{"compound": "rhombohedral K2PbW3O12 (potassium lead tungsten oxide)", "space_group": "R-3m", "method": "ML-r²SCAN", "effective mass of holes in the a–b plane [m_0]": 4}
{"compound": "rhombohedral Rb2SnWO6 (rubidium tin tungsten oxide)", "space_group": "R3", "method": "ML-r²SCAN", "effective mass of holes in the a–b plane [m_0]": 6}
{"compound": "Cs2TiCN12O4", "space_group": "P-6m2", "method": "ML-r²SCAN", "effective mass of holes in the a–b plane [m_0]": 8}
{"compound": "YAl3C3", "space_group": "P63/mmc", "method": "ML-r²SCAN", "effective mass of holes in the a–b plane [m_0]": 0.8}